Learned estimates of DFT results for known or invented materials:

With ML-DFT (r2SCAN), we obtain for GaW5Pt6 (No. 71) a plasma frequency of 3.6 eV.
Calculations on NiPd5P (No. 99) with ML-DFT (r2SCAN) yield a plasma frequency of 3.8 eV.
With ML-r2SCAN, from the Fermi surface, we obtain for Mg2VNi9 (No. 123) a mean plasma frequency of 2.9 eV.
With ML-r2SCAN+rVV10, we obtain for KSc18Te21 (P-62m) a plasma frequency of 2.0 eV.
With ML-DFT (r2SCAN), we obtain for Zr2CuAl (No. 123) a plasma frequency of 3.8 eV.
With ML-DFT (r2SCAN), we obtain for TiTaMo4 (No. 65) a plasma frequency of 6.3 eV.
Calculations on ScNiZn (No. 62) with ML-DFT (r2SCAN) yield a plasma frequency of 4.0 eV.
Calculations on Ni2Co (No. 63) with ML-DFT (r2SCAN) yield a plasma frequency of 6.5 eV.
Calculations on Sr3ZnGe2 (No. 62) with ML-DFT (r2SCAN) yield a plasma frequency of 1.1 eV.
Calculations on HfTaMn4 (No. 187) with ML-DFT (r2SCAN) yield a plasma frequency of 1.8 eV.
With ML-DFT (r2SCAN), we obtain for La4Zr4FeCoP4Pd2 (No. 65) a plasma frequency of 2.2 eV.
With ML-DFT (r2SCAN), we obtain for LaMgFeAl2 (P4/mmm) a plasma frequency of 2.2 eV.